Approximate values: calculated results with some random noise added.

In the approximate HSE06 description of the Si–N complex (Si_{La}–N_{O}) in A-type La₂O₃ (remark: N_O–Si_La(+5) may not be converged; N_O(+4) may not be converged), the pairing energy ((N_{O}-Si_{La})⁺⁵ formed from N_{O}⁺⁴ + Si_{La}⁺¹, positive if bound) is about 0.7 eV.
Using approximate r²SCAN+rVV10 with HSE06 band edges, we find that the conduction band offset Ec(phosphorene) − Ec(HfS₂) for 1L-phosphorene/1L-HfS₂ is 0.87 eV.
For rhombohedral RbTbS₂(10-14) on top of cubic ZnSe₂(110) (remark: 4f levels left out), the valence band offset Ev(RbTbS₂) − Ev(ZnSe₂) expected from approximate r²SCAN+rVV10 with HSE06 band edges is about -0.87 eV.
The interface segregation energy with respect to a bulk-like site in Si₀.₅Ge₀.₅ for Na (interstitial) at the boundary between the Si₀.₅Ge₀.₅ layer and the underlying Si(110) (1.19×10¹⁴/cm²) (remark: the alloy is an ordered stand-in), according to approximate r2SCAN, is -0.02 eV.
The approximate HSE06 value of the pairing energy (neutral defects, positive if bound) for the N–C complex (N_{O}–C_{O}) in corundum (Al₂O₃) is 2.6 eV.
With approximate HSE06, the pairing energy (neutral defects, positive if bound) for the Si–Hf complex (Si_{Al}–Hf_{Al}) in θ-Al₂O₃ is about 1.83 eV.
The interface segregation energy with respect to a bulk-like site in In₀.₅Ga₀.₅P that approximate r2SCAN assigns to the In₀.₅Al₀.₅P/In₀.₅Ga₀.₅P(001) heterostructure with an interfacial P atom replaced by Bi (0.78×10¹⁴/cm²) is 0.01 eV.
If approximate r²SCAN+rVV10 with HSE06 band edges is used for a cubic HfMo₂(111) contact on tetragonal GeO₂(101) (remark: this method failed a lab check: a barrier's change between two metals on one substrate), the resulting hole barrier height is about 3.5 eV.
In this work, the migration barrier for 3D percolation for Au migration by the interstitial mechanism in Ge (Fd-3m, diamond-cubic, charge +1) at the approximate HSE06 level is 0.03 eV.
For diffusion of Nb-site Ta via Nb vacancies in Nb, the approximate r2SCAN migration barrier for 3D percolation is about 0.75 eV.
[approximate r2SCAN] The segregation energy from bulk Ge for B substituting for Ge at the interface between GaAs and the Ge(001) substrate (0.78×10¹⁴/cm²) is about 0.02 eV.
The approximate HSE06 value of the pairing energy (Fermi energy at the valence band edge, positive if bound) for the Si–Hf complex (Si_{Al}–Hf_{Al}) in alpha-Al₂O₃ (R-3c, rhombohedral) is about -0.4 eV.
Modelling Ca on Al's site next to Hf on Al's site in wurtzite AlN (P63mc) with approximate HSE06, one finds that the trap level Et − Ev (+1/0) is about 0.82 eV.
If you need the shift of the VBO and CBO (AlN − GaN) for the AlN/GaN(0001) heterostructure with an interfacial N atom replaced by P (0.71×10¹⁴/cm²), approximate r2SCAN gives -0.1 eV.
At the approximate r2SCAN level, the ideal work of separation with unrelaxed surfaces for the amorphous ZrO₂/CuNb interface (remark: a learned potential made the glass) is 1.8 J/m2.
Note on Cl on Te's site next to Na on Cd's site in zinc-blende CdTe (F-43m): pairing energy (Fermi energy at the valence band edge, positive if bound) with approximate HSE06 is about 0.6 eV.
The entry for the InGaP (In fraction 0.1875)/InAlP (In fraction 0.25) interface on a (001) Al₀.₆₈₇₅Ga₀.₃₁₂₅P substrate records the approximate HSE06 with spin–orbit coupling valence band offset Ev(In₀.₁₈₇₅Ga₀.₈₁₂₅P) − Ev(In₀.₂₅Al₀.₇₅P) as 0.38 eV.
What does approximate HSE06 give for the pairing energy ((Mg_{Si}-Cuᵢ)⁻¹ formed from Mg_{Si}⁻² + Cuᵢ⁺¹, positive if bound) of the Cu–Mg complex (Cuᵢ–Mg_{Si}) in alpha-quartz SiO₂ (remark: Mg_Si–Cu_i can rearrange into a lower defect)? about 2.78 eV.
